Estimates, from a fitted model

ML-estimated Debye temperature [K]
Na2P7H27N9 299
CoFeO6SbSc 524
MgInPd 241
Hf3Ni13B2 397
ScRh2Cd 325
Ni4PtTl 280
YAl4.9Ir0.1 465
CaP3Ir 376
HfNbP 385
TbAsRu 298
Ca6Tl9Zn13In3 200
CeSi3P 399
Sn2Ru2Pt3 249
BiCu3Ga4La2 275
YTa2Cu2 260
orthorhombic Si2Ru (No. 70) 598